Properties predicted by machine learning for possibly hypothetical materials (not simulated directly):

When trigonal BaCaCu6Ga2O8 (space group P3221) is calculated with ML-DFT-r2SCAN, the universal anisotropy index is 0.57.
When monoclinic C16H17MgO4CrZn (space group P21) is calculated with ML-r²SCAN+rVV10, the universal anisotropy index is 1.57.
When cubic Ag3La10Ru6 (space group F-43m) is calculated with ML-DFT-r2SCAN, the universal anisotropy index is 0.39.
We ran ML-DFT-r2SCAN on hexagonal AlAs2GeTi4 (space group P-6m2) and found that its universal anisotropy index is 0.88.
When tetragonal Ga7Ir4Mg4Nb4Sr2 (space group P-4m2) is calculated with ML-DFT-r2SCAN, the universal anisotropy index is 0.37.
When triclinic Ni(CH4P2S)2(SCP)2 (space group P-1) is calculated with ML-r²SCAN+rVV10, the universal anisotropy index is 3.2.
When triclinic Au7Ge4NiPd22 (space group P-1) is calculated with ML-DFT-r2SCAN, the universal anisotropy index is 1.02.
We ran ML-DFT-r2SCAN on monoclinic Ga2LaSr (space group P2) and found that its universal anisotropy index is 0.59.
When tetragonal AsMnNi5 (space group P4/mmm) is calculated with ML-DFT-r2SCAN, the universal anisotropy index is 0.53.
We ran ML-DFT-r2SCAN on Mg3In3Bi3Sb2O16 (space group C2) and found that its universal anisotropy index is 0.279.
When orthorhombic Fe2NNdSi (space group Fddd) is calculated with ML-DFT-r2SCAN, the universal anisotropy index is 0.42.
When Co5Si (space group Cmmm) is calculated with ML-DFT-r2SCAN, the universal anisotropy index is 2.71.